Machine-learning estimates, not calculations

SrNb4O6(001) (P4/mmm) on top of Zr3Te(100) (I-4) by ML-estimated r2SCAN+rVV10 -> work of interfacial separation 1.9 J/m²
LaSb(100) (Fm-3m) on top of Ta(100) (Im-3m) by ML-estimated r2SCAN+rVV10 -> work of interfacial separation 2.5 J/m²
P6/mmm TaB2(10-12) on Fm-3m SnF3(100) by ML-estimated r2SCAN+rVV10 (remark: this method failed a lab check: work of separation) -> work of interfacial separation 2.6 J/m²
Cd(10-11) (P63/mmc) on top of La2O2Te(103) (I4/mmm) by ML-estimated r2SCAN+rVV10 (remark: this method failed a lab check: work of separation) -> work of interfacial separation 0.7 J/m²
LuIr2(110) (Fd-3m) on top of Nb3Te(110) (Pm-3n) by ML-estimated r2SCAN+rVV10 -> work of interfacial separation 6.8 J/m²
Pm-3n V3Sn(100) on Fd-3m Si(100) by ML-estimated r2SCAN+rVV10 (remark: this method failed a lab check: work of separation) -> work of interfacial separation 3.3 J/m²
NbN(10-10) (P-6m2) on top of InGaO3(11-20) (P63/mmc) by ML-estimated r2SCAN+rVV10 (remark: this method failed a lab check: work of separation) -> work of interfacial separation 1.1 J/m²
HoHg(110) (Pm-3m) on top of ZrW2(100) (Fd-3m) by ML-estimated r2SCAN+rVV10 -> work of interfacial separation 3.3 J/m²
I41md TaP(103) on F-43m BeS(110) by ML-estimated r2SCAN+rVV10 (remark: this method failed a lab check: work of separation) -> work of interfacial separation 0.5 J/m²
InSb(100) (F-43m) on top of CuPN2(101) (I-42d) by ML-estimated r2SCAN+rVV10 -> work of interfacial separation 1.6 J/m²
CuTe(001) (Pmmn) on top of Na2HgO2(001) (I4/mmm) by ML-estimated r2SCAN+rVV10 (remark: this method failed a lab check: work of separation) -> work of interfacial separation 0.2 J/m²
interface between Pt(111) and Ta2C(01−12) by ML-estimated r2SCAN+rVV10 (remark: this method has passed no lab check, and failed one on pairs that react) -> work of separation (WoS) 5 J/m²